a-Si–Sc–O–N (33.5 at.% Si, 1.4 at.% Sc, 57.3 at.% O and 7.8 at.% N); ML-DFT-r2SCAN (remark: a learned potential made the glass); estimated band gap including tail states 3.86 eV
a-Si–La–O–N (19.4 at.% Si, 17.9 at.% La, 56.4 at.% O and 6.3 at.% N); ML-DFT-r2SCAN (remark: a learned potential made the glass); estimated band gap including tail states 3.83 eV
a-TiAsTeSe (atomic ratio Ti:As:Te:Se = 30:9:15:46); ML-DFT-HSE06 (remark: a learned potential made the glass); estimated band gap excluding tail states 1.85 eV
amorphous Ge9S5Te82Se4; ML-r2SCAN+D3 (remark: a learned potential made the glass); estimated band gap excluding tail states 0.94 eV
amorphous Al93Sc7 oxynitride with 23% N; ML-DFT-r2SCAN (remark: a learned potential made the glass); estimated band gap including tail states 3.20 eV
a-Si–Sr–Al–O (24.9 at.% Si, 10.4 at.% Sr, 1.9 at.% Al and 62.9 at.% O); ML-DFT-HSE06 (remark: a learned potential made the glass); estimated band gap including tail states 5.42 eV
a-Si–Mg–O–N (32.3 at.% Si, 4.4 at.% Mg, 51.9 at.% O and 11.4 at.% N); ML-DFT-HSE06 (remark: a learned potential made the glass); estimated band gap including tail states 4.85 eV
amorphous Ga12Si17Te71; ML-r2SCAN+D3 (remark: a learned potential made the glass); estimated band gap excluding tail states 1.14 eV
a-GeSiSbSeS (atomic ratio Ge:Si:Sb:Se:S = 9:24:11:27:29); ML-DFT-HSE06 (remark: a learned potential made the glass); estimated band gap excluding tail states 2.42 eV
amorphous Ta53Si28Al15Y4 oxynitride with 17% N; ML-DFT-r2SCAN (remark: a learned potential made the glass); estimated band gap including tail states 2.91 eV
a-GeAsSe (atomic ratio Ge:As:Se = 4:24:72); ML-DFT-HSE06 (remark: a learned potential made the glass); estimated band gap excluding tail states 2.22 eV
a-Al–Ta–Si–O (17.2 at.% Al, 14.5 at.% Ta, 2 at.% Si and 66.2 at.% O); ML-DFT-HSE06 (remark: a learned potential made the glass); estimated band gap including tail states 4.91 eV